Output of a DFT surrogate for materials that may not exist:

| Compound | Space group | Case | Theory | Remark | Result |
|---|---|---|---|---|---|
| Ba₃Sb₃ScAl₈ | R3̄m | - | ML-r²SCAN+rVV10 | - | energy of formation -0.47 eV per atom |
| Sr3MoO6 | R-3 | neutral Sr vacancy, Sr-rich | ML-r²SCAN | - | defect formation energy 9.03 eV |
| francium magnesium antimonide FrMg₄Sb₃ | P4/mmm | - | ML-r²SCAN+rVV10 | - | mean electron mass 0.34 electron masses |
| CaBe₄CN₂ | Amm2 | - | ML-r²SCAN | - | shear modulus 111 GPa |
| amorphous Ge22Te24S20Se34 | - | - | ML-r²SCAN+rVV10 | a learned potential made the glass | formation energy -0.12 eV/atom |
| rhombohedral NaInS₂(101̄4)/cubic Mg₃P₂(110) interface | - | - | ML-r²SCAN+rVV10 with HSE06 band edges | - | valence offset (film less substrate) -1.17 eV |
| amorphous Sn₂₀.₂Ta₄.₇Si₃.₅W₃.₁O₆₈.₅ | - | - | ML-r²SCAN+rVV10 | a learned potential made the glass | Young's modulus 101 GPa |
| 2H delafossite AgAlO₂(101̄0)/t-ZrO₂(001) interface | - | - | ML-r²SCAN+rVV10 with HSE06 band edges | - | valence offset (film less substrate) 1.78 eV |
| SrCa₂Ga₂ intermetallic | P4/mbm | (201) surface | ML-r²SCAN | - | adsorption energy of CH3 by r2SCAN 0.03 eV |
| Hg₀.₁₂₅Zn₀.₈₇₅S₀.₃₇₅Te₀.₆₂₅/Ge heterostructure (substrate: InAs(001)) | - | - | ML-HSE06 with spin–orbit coupling | this method failed a lab check | hole barrier from the first layer into the second -0.89 eV |
| GaAl2As3 | Cc | Cr on Ga's site | ML-r²SCAN with HSE06 band edges | further charges may be stable | transition level above valence band (0/-1) 1.11 eV |
| lutetium orthotantalate (LuTaO₄) | I4₁/a | Ti_{Ta} center, in the growth regime where the defect forms most readily | ML-r²SCAN with HSE06 band edges | further charges may be stable | formation energy with Fermi level in mid gap -0.31 eV |